## Cr(110) on LaOCl(001) (matlockite structure)
ML-r2SCAN+rVV10 with HSE06 band edges results
ΦBn: 1.39 eV

## Cu(111) coating on KBr(110) (rock salt type)
ML-r2SCAN+rVV10 with HSE06 band edges results
ΦBn: 2.30 eV

## Pb(111) coating on AlF3(01−12) (rhombohedral trifluoride type)
ML-r2SCAN+rVV10 with HSE06 band edges results
ΦBn: 1.34 eV

## Bi(0001) coating on BiOCl(001) (matlockite type)
ML-r2SCAN+rVV10 with HSE06 band edges results
ΦBn: -0.03 eV

## Al(001) coating on YTaO4(010) (M′-fergusonite type)
ML-r2SCAN+rVV10 with HSE06 band edges results
ΦBn: 0.72 eV

## Pd(111) coating on Ta2O5(110) (B-type pentoxide type)
ML-r2SCAN+rVV10 with HSE06 band edges results
ΦBn: 2.46 eV

## Ir(111) coating on BaSO4(100) (baryte type)
ML-r2SCAN+rVV10 with HSE06 band edges results
ΦBn: 3.94 eV

## Ir(001) on SrO-ended SrTiO3(001) (cubic perovskite structure)
ML-r2SCAN+rVV10 with HSE06 band edges results
ΦBn: 1.02 eV

## Cd(0001) coating on HfO2(111) (baddeleyite structure)
ML-r2SCAN+rVV10 with HSE06 band edges results
ΦBn: 1.39 eV

## Na(110) coating on In2O3(110) (bixbyite structure)
ML-r2SCAN+rVV10 with HSE06 band edges results
ΦBn: -0.54 eV

## Cd(0001) coating on LaGaO3(100) (orthorhombic perovskite type)
ML-r2SCAN+rVV10 with HSE06 band edges results
ΦBn: 1.68 eV

## Cd(0001) coating on AlF3(11−20) (rhombohedral trifluoride type)
ML-r2SCAN+rVV10 with HSE06 band edges results
ΦBn: 1.11 eV